Estimates, from a fitted model

# ML-estimated average volume per atom [Å³]; ML-estimated coefficient of linear thermal expansion [ppm/K]; ML-estimated Debye θ [K]; ML-estimated ΔH_f [eV/atom]
BaNiO6S2 13.8, 15.7, 345, -1.9
KTl2TiF6 17.8, 24.1, 186, -2.8
Cu2SbSe4Tl 25, 9.4, 195, -0.26
BAsH9C6Cl3 12.9, 30.3, 211, -0.23
AlH7PC2BrO5 11.3, 24.1, 325, -1.3
hexagonal CaFFeO2 (P63/mmc, no. 194) 12.3, 11.7, 471, -2.8
MnCuPO4 11.5, 10.3, 419, -2.1
SbH7C5N2I4 18.7, 26.3, 151, -0.04
BaBi2ZnO5 16.5, 13.2, 254, -1.8
ErHgKSe3 28, 17.7, 167, -1.4
InLi9Sr11 38, 30.5, 182, -0.10
Cl2Eu2O5Sr3 18.5, 13.4, 311, -3.2
ScF2 (scandium(II) fluoride) 12.6, 13.6, 476, -3.7
CH6N 7.9, 33.3, 344, -0.24
Bi3NaNi4Zr 19.2, 17.3, 194, -0.29
Al2Ru3Si4 13.7, 9.6, 501, -0.59